Mn2ScSr0.41N0.59 (room temperature) — ML-estimated transverse sound velocity: 3.48 km/s